Machine-learning estimates, not calculations

Calculations on the Pt2Si(100) (I4/mmm)/HoS(100) (Fm-3m) interface with ML-r2SCAN+rVV10 yield a W_sep of 2.05 J/m2. Calculations on the PdHg(110) (P4/mmm)/Ir3Si4(100) (Pnma) interface with ML-r2SCAN+rVV10 yield a W_sep of 2.24 J/m2. With ML-r2SCAN+rVV10, we obtain for Ta(110)/NiSi2(111) (fluorite structure) (remark: this method has passed no lab check, and failed one on pairs that react) a W_sep of 3.84 J/m2. Calculations on the Nb2AlC(0001) (P63/mmc)/Nb3Ge(111) (Pm-3n) interface with ML-r2SCAN+rVV10 yield a W_sep of 4 J/m2. With ML-r2SCAN+rVV10, we obtain for the NiTe2(0001) (P-3m1)/ZrNi3(0001) (P63/mmc) interface a W_sep of 2.16 J/m2. With ML-r2SCAN+rVV10, we obtain for the W5Si3(110) (I4/mcm)/AlSb(110) (F-43m) interface (remark: this method failed a lab check: work of separation) a W_sep of 2.29 J/m2. Calculations on the MgSe2(110) (Pa-3)/TbNiSb(100) (F-43m) interface with ML-r2SCAN+rVV10 yield a W_sep of 1.84 J/m2. With ML-r2SCAN+rVV10, we obtain for the NbIr3(110) (Pm-3m)/Cu(110) (Fm-3m) interface a W_sep of 4.16 J/m2. Calculations on Cu3Au(111) on ThO2(111) (fluorite structure) with ML-r2SCAN+rVV10 (remark: this method failed a lab check: a work of adhesion's change between two substrates) yield a W_sep of 0.87 J/m2. Calculations on CuAu(101)/GaPO4(01−12) (berlinite structure) with ML-r2SCAN+rVV10 (remark: this method failed a lab check: a work of adhesion's change between two substrates) yield a W_sep of 0.84 J/m2. With ML-r2SCAN+rVV10, we obtain for Pm-3m NbIr3(100) on I-42d CuInS2(110) (remark: this method failed a lab check: work of separation) a W_sep of 2.58 J/m2. With ML-r2SCAN+rVV10, we obtain for Li(110)/Al2SiO5(001) (andalusite structure) (remark: this method failed a lab check: a work of adhesion's change between two substrates) a W_sep of 1.58 J/m2. With ML-r2SCAN+rVV10, we obtain for the CoGe2(201) (Cmce)/BaSb2O6(10-11) (P-31m) interface (remark: this method failed a lab check: work of separation) a W_sep of 1.21 J/m2. With ML-r2SCAN+rVV10, we obtain for P63/mmc Hf(0001) on P-6m2 LiPd(10-10) a W_sep of 4.15 J/m2. With ML-r2SCAN+rVV10, we obtain for the V5Si3(100) (I4/mcm)/LaBi(100) (Fm-3m) interface a W_sep of 2.3 J/m2. Calculations on the LiZn(111) (Fd-3m)/CaWO4(001) (I41/a) interface with ML-r2SCAN+rVV10 (remark: this method failed a lab check: work of separation) yield a W_sep of 0.92 J/m2.